Output of a DFT surrogate for known or invented materials (not first-principles results)

We ran ML-r²SCAN on Sr5Ag2Cr (#140) and found that its Poisson ratio is 0.296. We ran ML-r²SCAN on CaPtSnP (#129) and found that its Poisson ratio is 0.323. When Nb3GeC (#15) is calculated with ML-r²SCAN, the Poisson ratio is 0.292. We ran ML-r²SCAN on La10Mg4Ag6Mo3 (#65) and found that its Poisson ratio is 0.330. We ran ML-r²SCAN on HfCoP6 (#12) and found that its Poisson ratio is 0.229. When Ti4Hg4Zn3 (#139) is calculated with ML-r²SCAN, the Poisson ratio is 0.339. When Ra2TeSe (#166) is calculated with ML-r2SCAN+rVV10, the Poisson ratio is 0.262. We ran ML-r²SCAN on CuMoO4 (#13) and found that its Poisson ratio is 0.339. We ran ML-r2SCAN+rVV10 on CuSbS2 (#62) and found that its Poisson ratio is 0.272. When LiCaP (#62) is calculated with ML-r²SCAN, the Poisson ratio is 0.184. When Ca2Ag2Cu3 (C2/m) is calculated with ML-r²SCAN, the Poisson ratio is 0.329. We ran ML-r2SCAN+rVV10 on Tl2GeS3 (C2/m) and found that its Poisson ratio is 0.336.